## NiPdCu2(110) surface (Fm-3m)
ML-RPBE results
ΔE_ads(CO) at the RPBE level: -1.57 eV